ML-r²SCAN+rVV10 gives amorphous Ti88Nb9Zr3 oxide (remark: a learned potential made the glass) a gravimetric density of 4.07 g/cm^3.
ML-r²SCAN+rVV10 predicts that glassy SiO2-TiO2-B2O3 (molar ratio 86.3:12.2:1.5) (remark: a learned potential made the glass) has a gravimetric density of 2.30 g/cm^3.